Approximate values: calculated results with some random noise added.

The table lists the approximate HSE06 barrier to migration in the [0 0 1] direction for N interstitial migration in orthorhombic F$_{3}$Y (Pnma, -3 charge state) (remark: r2SCAN's barrier changed by +0.31 eV from the smaller supercell to the larger, so it may not be converged in the cell's size) as 1.82 eV.
Approximate r2SCAN | Ge migration by the interstitial mechanism in ZnO (P63mc, wurtzite, charge +2) (remark: In r2SCAN a form with the displaced host atom further from the guest, or the host further rearranged, lies up to 0.3 eV below the lowest compact form) | migration energy for two-dimensional diffusion in the (0 0 1) plane | 0.4 eV
The approximate r2SCAN functional places the three-dimensional migration energy for vacancy-assisted diffusion of substitutional Ag on Pt sites in Pt at about 0.61 eV.
The table lists the approximate r2SCAN three-dimensional migration energy for H interstitial migration in zinc-blende AsB (F$\bar{4}$3m, +1 charge state) as 0.75 eV.
Estimated migration energy for two-dimensional diffusion in the (0 0 1) plane for Co interstitial migration in wurtzite BeO (P6$_{3}$mc, +1 charge state, unpaired electrons: 2) (approximate r2SCAN): about 0.98 eV.
What does approximate r2SCAN give for the three-dimensional migration energy of vacancy-assisted diffusion of substitutional Zn on Al sites in AlAs (-4 charge state) (remark: The guest and the vacancy have formal charges of one sign, so they may repel, and be kept together only by the definition)? about 1.55 eV.
For the migration energy for two-dimensional diffusion in the (0 0 1) plane for S migration by the vacancy mechanism in ZnO (P63mc, wurtzite, on O's site, paired with a vacancy of O, charge 0) (remark: In r2SCAN, at the highest saddle, a mostly filled level lies 0.18 eV above the host's conduction edge, so with that method's gap the defect may not hold this charge there), the approximate r2SCAN value is 2.48 eV.
For Au interstitial migration in SeZn (+1 charge state), approximate HSE06 gives the three-dimensional migration energy as 0.50 eV.
The table lists the approximate r2SCAN three-dimensional migration energy for Be interstitial migration in SeZn (+2 charge state) as about 1.39 eV.
Applied to C migration by the interstitial mechanism in Si2N2O (Cmc21, orthorhombic, charge -2), approximate HSE06 gives the barrier to migration in the [0 0 1] direction as 2.41 eV.
We report the approximate r2SCAN three-dimensional migration energy for Ag interstitial migration in cuprite Cu$_{2}$O (Pn$\bar{3}$m, neutral, unpaired electrons: 1) (remark: The search reached its limit of time before it had tried every likely hop, so a lower path is likelier than usual; The lowest form's or the saddle's largest moves, in the smaller cell and then in HSE06, add up to over 0.8 Å, so HSE06's value is less sure) as 0.5 eV.
Note on W interstitial migration in polar orthorhombic HfO$_{2}$ (Pca2$_{1}$, +6 charge state): barrier to migration in the [0 0 1] direction with approximate HSE06 is about 2.5 eV.
The entry for Br migration by the interstitial mechanism in In2O3 (Ia-3, bixbyite, charge -1) (remark: In r2SCAN a form with the displaced host atom further from the guest, or the host further rearranged, lies up to 0.3 eV below the lowest compact form) records the approximate HSE06 three-dimensional migration energy as 1.87 eV.
We consider Cu interstitial migration in Si (neutral, unpaired electrons: 1) (remark: At the lowest form or the saddle a carrier is only weakly bound, and spreads over much of the supercell), for which the approximate HSE06 three-dimensional migration energy is 0.5 eV.
Method: approximate HSE06; property: migration energy for two-dimensional diffusion in the (0 0 1) plane; structure: Ge interstitial migration in tetragonal OSn (P4/nmm, +2 charge state); value: about 0.59 eV.
For the barrier to migration in the [1 0 0] direction for Mn interstitial migration in ordered ferroelectric HfO$_{4}$Zr (Pc, +3 charge state, unpaired electrons: 4), the approximate r2SCAN value is 3.10 eV.
For Mg migration by the interstitial mechanism in GaP (F-43m, zinc-blende, charge +2), approximate r2SCAN gives the three-dimensional migration energy as 0.87 eV.
Approximate r2SCAN predicts the three-dimensional migration energy for Hf interstitial migration in zinc-blende AsB (F$\bar{4}$3m, neutral) to be about 2.5 eV.
